(101) tetragonal H9 Pd3 Sr2 surface [P4/mmm]
functional: ML-r²SCAN
E_vac − E_F: 3.55 eV

(20-1) monoclinic Ag1 Na8 Pd6 Si2 surface [C2/m]
functional: ML-r²SCAN
E_vac − E_F: 2.55 eV

(110) orthorhombic Al2 Be1 N4 Si1 surface [Pmn21]
functional: ML-r2SCAN+rVV10
surface energy γ: 2.42 J m-2

Sr4NiAu [C2/c]
functional: ML-r2SCAN+rVV10
shear elastic modulus: 9.6 GPa

Ge51Te26Si18As5 glass
functional: an ML model of a learned potential
specific mass: 4.76 g cm⁻³

(11-3) monoclinic Al1 F6 Li1 Na2 surface [P21/c], from the bulk band edges
functional: ML-HSE06
ionization potential (IP): 10.60 eV

tetragonal Hg1 Sr2 Te2 [P4/nmm]
functional: ML-r2SCAN+rVV10
shear elastic modulus: 16.3 GPa

monoclinic Cs4 S5 V1 [C2/m], neutral vacancy on the S sublattice, S-rich
functional: ML-HSE06
E_f: 0.61 eV

Pd(111) on WO3(010) (monoclinic tungsten trioxide structure)
functional: ML-r2SCAN+rVV10 with HSE06 band edges
Φ_Bn: 0.12 eV

InAgGeTe4 [P21/c], (001) surface
functional: ML-r2SCAN+D4
ionization potential (IP): 5.27 eV

TaB/ZnS(110) interface
functional: ML-r2SCAN with HSE06 band edges
remark: this method failed a lab check
Φ_Bn: 1.18 eV

Ru in Al at 500 K
functional: ML-r²SCAN
segregation free energy at grain boundaries (ΔF_seg): -0.48 eV

tetragonal Ba2 Bi6 O8 Se3 [P-4m2]
functional: ML-GW (G₀W₀@r2SCAN)
predicted energy band gap: 1.38 eV

MnTi3O8 [Cmmm], C on O's site
functional: ML-HSE06
remark: further charges may be stable
charge-state transition level (0/-) referenced to the VBM: 1.99 eV

cubic La6 N8 W1 [Fm-3m]
functional: ML-r²SCAN
predicted energy band gap: 0.46 eV

HgBeSe2 [P41212]
functional: ML-r2SCAN+rVV10
predicted energy band gap: 1.44 eV

tetragonal Ag2 Fe1 La1 S4 [I-42m]
functional: ML-HSE06+D3
predicted energy band gap: 1.39 eV

LiNbO2 [R3m], F on O's site
functional: ML-r2SCAN with HSE06 band edges
remark: further charges may be stable
charge-state transition level (+/0) referenced to the VBM: 1.30 eV

triclinic C4 Mn1 N4 Na20 O18 V6 [P-1]
functional: ML-r2SCAN+U+rVV10
effective mass of a hole (m*_h): 33 mₑ

rhombohedral As1 F6 K1 [R-3], C at the As position, in the growth that favours it most
functional: ML-r2SCAN with HSE06 band edges
remark: further charges may be stable
defect formation enthalpy with the Fermi energy at midgap: 1.54 eV

tetragonal Be1 H4 Na2 [I4/mmm]
functional: ML-r²SCAN
K_0: 28.7 GPa

triclinic Ba1 Ce1 O6 Sr1 Zr1 [P-1], temperature: 300
functional: ML-r²SCAN
average LTC at 300 K excluding isotope scattering, from r2SCAN Boltzmann transport calculations: 1.67 W m-1 K-1

tetragonal Al1 Au1 Zr2 [I4/mmm]
functional: ML-r²SCAN
electron-phonon resistivity at 300 K: 36.3 uOhm cm

orthorhombic Ag2 Cd5 La1 [Immm], neutral vacancy on the Cd sublattice, Cd-rich
functional: ML-r²SCAN
E_f: 0.75 eV